Output of a DFT surrogate

Calculations on the (011) surface of CuAuAl (Ama2) with ML-r2SCAN yield a surface energy of 1.2 J m⁻². Calculations on Y(0001) on AlN(11−20) (wurtzite structure) with ML-r2SCAN+rVV10 with HSE06 band edges yield an n-type SBH of 2.3 eV. Calculations on Bi(As3)3 (P-1) with ML-HSE06+D3 yield an estimated band-gap energy of 0.8 eV. With ML-r2SCAN, quasi-harmonic to first order, we obtain for ErMnSiSO$_{2}$ (P2$_{1}$3, #198) a r²SCAN orientation-averaged coefficient of linear thermal expansion at 300 K of 9 ppm/K. With ML-HSE06 + spin-orbit coupling, we obtain for a GaPSb (Sb fraction 0.3125)/GaPSb (Sb fraction 0.5) heterostructure, strained to AlP (110) (remark: this method failed a lab check) a conduction band discontinuity ΔE$_{c}$ (positive if higher in GaP$_{0.5}$Sb$_{0.5}$) of -0.1 eV. With ML-r2SCAN+D3, we obtain for amorphous aluminum-germanium-selenium (15 at.% Al, 17 at.% Ge and 68 at.% Se) (remark: a learned potential made the glass) an estimated electronic gap not counting tail states of 1.8 eV. With ML-r2SCAN+U, we obtain for beta-NiB$_{4}$O$_{7}$ (at 300 K) a κ$_{L}$ (isotopically pure) of 35 W/mK. Calculations on Ca$_{2}$Mo$_{3}$O$_{8}$ (P-1, #2) with ML-r2SCAN+U (remark: without LO-TO splitting) yield a highest Γ-point phonon frequency of 692 cm⁻¹. Calculations on the monoclinic ScTaO$_{4}$(110)/SiC(100) (F-43m) heterojunction, fit 2 with ML-r2SCAN+rVV10 with HSE06 band edges yield a valence band discontinuity ΔE$_{v}$ (positive if higher in ScTaO$_{4}$) of -3.0 eV. Calculations on Ba5Sr10Si6Ge12 (P4/mmm) with ML-r2SCAN yield an unscreened plasma frequency of 1.4 eV. With ML-r2SCAN+rVV10 with HSE06 band edges, we obtain for N on Te's site in BaTe (Fm-3m) (in the growth that favours it most) (remark: further charges may be stable) a midgap formation energy of 2.5 eV. With ML-r2SCAN+rVV10, we obtain for rhombohedral SnSb$_{2}$Te$_{4}$(0001)/cubic La$_{2}$O$_{3}$(110) (remark: this method failed a lab check) an interfacial work of separation of 0.4 J m⁻². With ML-r2SCAN, we obtain for a (01-12) slab of Sc$_{2}$O$_{3}$ (scandia) (R-3c, #167) an ionization potential of 5.7 eV. Calculations on BaZn$_{4}$CsO$_{7}$ (P1, #1) with ML-HSE06 yield an electronic dielectric constant of 3.5. Calculations on amorphous W-Zr-Al-Sr-O (cation ratio W:Zr:Al:Sr = 45:26:18:11) with ML-r2SCAN+rVV10 (remark: a learned potential made the glass) yield a density (d) of 5.3 g/cm3. Calculations on a ZrRu$_{2}$ contact to In$_{2}$AsP(110) with ML-r2SCAN with HSE06 band edges (remark: this method failed a lab check) yield an n-type SBH of -0.1 eV. With ML-r2SCAN+rVV10 with HSE06 band edges, we obtain for the orthorhombic ZnAs(010)/tetragonal Ag$_{2}$BaGeS$_{4}$(001) heterojunction a valence band discontinuity ΔE$_{v}$ (positive if higher in ZnAs) of 0.7 eV. With ML-HSE06, we obtain for CaPt$_{2}$AlSi (Fdd2, #43) an estimated band-gap energy of 0.0 eV. Calculations on the (010) surface of SbV2O7 (P21/c) with ML-r2SCAN yield an ionization potential of 6.7 eV. With ML-r2SCAN+rVV10 with HSE06 band edges, we obtain for the Os(10-10)/1L BiOI contact (remark: this method failed a lab check) an n-type SBH of -0.4 eV. With ML-r2SCAN+rVV10, we obtain for Tb$_{2}$NCl$_{3}$ (C2/m, #12) an E$_{f}$ of -2.5 eV atom⁻¹. With ML-r2SCAN, we obtain for Ra$_{2}$SiS$_{4}$ (Pnma, #62) an estimated band-gap energy of 3.5 eV. Calculations on Zr$_{2}$CuSi (P4$_{1}$22, #91) with ML-r2SCAN yield an unscreened plasma frequency of 2.4 eV. With ML-DD-RSH-CAM with spin-orbit coupling, we obtain for Pr$_{2}$SnS$_{5}$ (Pbam, #55) (remark: 4f levels left out) an estimated band-gap energy of 0.6 eV.